# Approximate values from a learned model for known or invented materials

Ca6Be4As10Pb10S5 (P-1, triclinic)
functional: ML-r²SCAN and r²SCAN+rVV10
high-frequency dielectric constant: 13.4

NaF (Fm-3m, cubic)
functional: ML-DFT-r2SCAN
r2SCAN high-frequency relative permittivity: 1.88

MgCr2Ge4O12 (C2, monoclinic)
functional: ML-r²SCAN+U and HSE06
high-frequency dielectric constant: 3.45

ordered Sr0.5Ca0.5TiO3 (Cmcm, orthorhombic)
functional: ML-DFT-r2SCAN
high-frequency dielectric constant: 5.57

Ac2IrAsO6 (Fm-3m, cubic)
functional: ML-DFT-r2SCAN
high-frequency dielectric constant: 7.36

LiCo(CO3)2 (R-3, rhombohedral)
functional: ML-DFT-HSE06
high-frequency dielectric constant: 3.31

TlTe (I4/mcm, tetragonal)
functional: ML-r²SCAN and r²SCAN+rVV10
high-frequency dielectric constant: 15.1

Y3Al5O12 (Ia-3d)
functional: ML-DFT-r2SCAN
r2SCAN high-frequency relative permittivity: 3.42